Rough figures, taken from calculations and perturbed at random

| Crystal | System | Theory | Remark | ε(−/+) − Ev [eV] |
|---|---|---|---|---|
| baddeleyite-type hafnia | N_i-S_O | approximate HSE06 | S_O–N_i(+1) can rearrange into a lower defect; S_O–N_i(-1) can rearrange into a lower defect; S_O–N_i can rearrange into a lower defect; a level of S_O–N_i may be missing | 3.6 |